Task: estimate the ML-r2SCAN with HSE06 band edges result for substitutional sulfur on the oxygen site (S$_{\mathrm{O}}$) in trigonal magnesium zinc oxide Mg$_{2}$ZnO$_{3}$ (P$\bar{3}$m1) (remark: further charges may be stable).
Answer: trap level E$_{t}$ − E$_{v}$ (+/0) 0.9 eV

Q: What does ML-HSE06 hybrid DFT give for substitutional nitrogen on the tin site (N$_{\mathrm{Sn}}$) in orthorhombic dicalcium stannide (Pnma) (remark: further charges may be stable)?
A: The trap level E$_{t}$ − E$_{v}$ (+/0) is 0.2 eV.

Q: What does ML-r2SCAN with HSE06 band edges give for substitutional nitrogen on the oxygen site (N$_{\mathrm{O}}$) in monoclinic zinc oxysulfate (P2$_{1}$/m) (remark: further charges may be stable)?
A: The trap level E$_{t}$ − E$_{v}$ (+/0) is 0.8 eV.

Q: What does ML-r2SCAN with HSE06 band edges give for an interstitial hydrogen atom (H$_{\mathrm{i}}$) in cubic magnesium titanium oxide Mg$_{6}$TiO$_{8}$ (Fm$\bar{3}$m) (remark: further charges may be stable)?
A: The trap level E$_{t}$ − E$_{v}$ (+/0) is 4.4 eV.

Q: What does ML-HSE06 hybrid DFT give for substitutional manganese on the molybdenum site (Mn$_{\mathrm{Mo}}$) in tetragonal calcium molybdate (I4$_{1}$/a) (remark: further charges may be stable)?
A: The trap level E$_{t}$ − E$_{v}$ (+/0) is 1.2 eV.

Task: estimate the ML-r2SCAN with HSE06 band edges result for antisite chlorine on the oxygen sublattice in ErBi2O4Cl (P4/mmm, No. 123) (remark: further charges may be stable; 4f levels left out).
Answer: trap level E$_{t}$ − E$_{v}$ (+/0) 2.5 eV

Task: estimate the ML-r2SCAN with HSE06 band edges result for C on O's site in Ba2Sc2(B2O5)(BO3)2 (C2/c) (remark: further charges may be stable).
Answer: trap level E$_{t}$ − E$_{v}$ (+/0) 2.6 eV

Task: estimate the ML-r2SCAN+rVV10 with HSE06 band edges result for substitutional gadolinium on the cadmium site (Gd$_{\mathrm{Cd}}$) in trigonal cadmium beryllium telluride CdBeTe$_{2}$ (P3m1) (remark: further charges may be stable; 4f levels left out).
Answer: trap level E$_{t}$ − E$_{v}$ (+/0) 1.7 eV

Task: estimate the ML-DD-RSH-CAM result for a vacant fluorine site (Va$_{\mathrm{F}}$) in orthorhombic ThFe$_{2}$C$_{2}$O$_{6}$F$_{2}$ (Cmcm) (remark: further charges may be stable).
Answer: trap level E$_{t}$ − E$_{v}$ (+/0) 4.3 eV

Q: What does ML-r2SCAN with HSE06 band edges give for substitutional gallium on the titanium site (Ga$_{\mathrm{Ti}}$) in tetragonal strontium titanium oxide Sr$_{3}$Ti$_{2}$O$_{7}$ (I4/mmm) (remark: further charges may be stable)?
A: The trap level E$_{t}$ − E$_{v}$ (+/0) is 0.4 eV.

Task: estimate the ML-r2SCAN with HSE06 band edges result for an oxygen-on-cobalt antisite defect (O$_{\mathrm{Co}}$) in triclinic potassium lithium cobalt oxide K$_{2}$Li$_{4}$Co$_{3}$O$_{6}$ (P1) (remark: further charges may be stable).
Answer: trap level E$_{t}$ − E$_{v}$ (+/0) 0.7 eV

Task: estimate the ML-r2SCAN with HSE06 band edges result for a vacant phosphorus site (Va$_{\mathrm{P}}$) in orthorhombic silicon diphosphide (Pnma) (remark: further charges may be stable).
Answer: trap level E$_{t}$ − E$_{v}$ (+/0) 0.5 eV

Q: What does ML-r2SCAN with HSE06 band edges give for substitutional fluorine on the oxygen site (F$_{\mathrm{O}}$) in rhombohedral scandium gallium oxide Sc$_{3}$GaO$_{6}$ (R$\bar{3}$) (remark: further charges may be stable)?
A: The trap level E$_{t}$ − E$_{v}$ (+/0) is 5.4 eV.

Q: What does ML-r2SCAN with HSE06 band edges give for a native gallium interstitial (Ga$_{\mathrm{i}}$) in orthorhombic yttrium aluminum gallium oxide Y$_{6}$Al$_{5}$Ga$_{5}$O$_{24}$ (Ibca) (remark: further charges may be stable)?
A: The trap level E$_{t}$ − E$_{v}$ (+/0) is 5.1 eV.

Task: estimate the ML-DD-RSH-CAM result for interstitial O in SiO2 (Fddd) (remark: further charges may be stable).
Answer: trap level E$_{t}$ − E$_{v}$ (+/0) 3.0 eV

Task: estimate the ML-HSE06 hybrid DFT result for substitutional aluminum on the magnesium site (Al$_{\mathrm{Mg}}$) in monoclinic silver magnesium gallium selenide AgMgGaSe$_{3}$ (Cm) (remark: further charges may be stable).
Answer: trap level E$_{t}$ − E$_{v}$ (+/0) 1.3 eV

Q: What does ML-r2SCAN with HSE06 band edges give for a native indium interstitial (In$_{\mathrm{i}}$) in tetragonal gallium indium phosphide GaInP$_{2}$ (I$\bar{4}$2d) (remark: further charges may be stable)?
A: The trap level E$_{t}$ − E$_{v}$ (+/0) is 1.9 eV.

Task: estimate the ML-r2SCAN+rVV10 with HSE06 band edges result for Fe on Te's site in ZnMoTeO6 (P21212) (remark: further charges may be stable).
Answer: trap level E$_{t}$ − E$_{v}$ (+/0) 1.1 eV

Task: estimate the ML-HSE06 hybrid DFT result for substitutional niobium on the zirconium site (Nb$_{\mathrm{Zr}}$) in orthorhombic magnesium zirconium sulfide MgZrS$_{3}$ (Pnma) (remark: further charges may be stable).
Answer: trap level E$_{t}$ − E$_{v}$ (+/0) 1.2 eV

Task: estimate the ML-DD-RSH-CAM result for a vanadium-on-gallium antisite defect in monoclinic gallium vanadate (C2/c) (remark: further charges may be stable).
Answer: trap level E$_{t}$ − E$_{v}$ (+/0) 3.0 eV

Q: What does ML-DD-RSH-CAM give for substitutional phosphorus (P$_{\mathrm{Se}}$) in trigonal selenium (P3$_{1}$21) (remark: further charges may be stable)?
A: The trap level E$_{t}$ − E$_{v}$ (+/0) is 0.2 eV.

Task: estimate the ML-HSE06 hybrid DFT result for substitutional lithium on the cadmium site (Li$_{\mathrm{Cd}}$) in monoclinic Sn$_{2}$Cd$_{2}$AsP$_{3}$ (C2) (remark: further charges may be stable).
Answer: trap level E$_{t}$ − E$_{v}$ (+/0) 0.0 eV

Q: What does ML-DD-RSH-CAM give for a chlorine-on-oxygen antisite defect (Cl$_{\mathrm{O}}$) in orthorhombic Al$_{2}$GeO$_{4}$Cl$_{2}$ (Pnma) (remark: further charges may be stable)?
A: The trap level E$_{t}$ − E$_{v}$ (+/0) is 5.5 eV.

Task: estimate the ML-DD-RSH-CAM result for a vacant sulfur site (Va$_{\mathrm{S}}$) in orthorhombic cesium copper vanadium sulfide CsCu$_{2}$VS$_{4}$ (Ama2) (remark: further charges may be stable).
Answer: trap level E$_{t}$ − E$_{v}$ (+/0) 1.6 eV

Task: estimate the ML-DD-RSH-CAM result for substitutional aluminum on the germanium site (Al$_{\mathrm{Ge}}$) in tetragonal GeSiO$_{4}$ (I4$_{1}$/a) (remark: further charges may be stable).
Answer: trap level E$_{t}$ − E$_{v}$ (+/0) 1.5 eV

Task: estimate the ML-r2SCAN with HSE06 band edges result for Si on Ga's site in Ga3AlP4 (I-42m) (remark: further charges may be stable).
Answer: trap level E$_{t}$ − E$_{v}$ (+/0) 2.2 eV

Q: What does ML-r2SCAN+rVV10 with HSE06 band edges give for Mo on V's site in V2O3(SeO3)2 (P21/c) (remark: further charges may be stable)?
A: The trap level E$_{t}$ − E$_{v}$ (+/0) is 2.4 eV.

Q: What does ML-HSE06 hybrid DFT give for a native strontium interstitial (Sr$_{\mathrm{i}}$) in rhombohedral strontium calcium tin oxide SrCaSn$_{2}$O$_{6}$ (R3) (remark: further charges may be stable)?
A: The trap level E$_{t}$ − E$_{v}$ (+/0) is 4.1 eV.

Q: What does ML-r2SCAN with HSE06 band edges give for Mn on Mg's site in SrMgP3O2N5 (P21/c) (remark: further charges may be stable)?
A: The trap level E$_{t}$ − E$_{v}$ (+/0) is 1.3 eV.

Q: What does ML-r2SCAN with HSE06 band edges give for a vacant sulfur site (Va$_{\mathrm{S}}$) in tetragonal Be$_{5}$S$_{3}$Se$_{2}$ (I$\bar{4}$m2) (remark: further charges may be stable)?
A: The trap level E$_{t}$ − E$_{v}$ (+/0) is 2.0 eV.

Q: What does ML-r2SCAN+rVV10 with HSE06 band edges give for interstitial Cd in Cs6Mn3BeCdTe8 (P-3m1) (remark: further charges may be stable)?
A: The trap level E$_{t}$ − E$_{v}$ (+/0) is 1.1 eV.

Q: What does ML-DD-RSH-CAM give for an interstitial hydrogen atom (H$_{\mathrm{i}}$) in orthorhombic NdPS (Pnma) (remark: further charges may be stable; 4f levels left out)?
A: The trap level E$_{t}$ − E$_{v}$ (+/0) is 0.7 eV.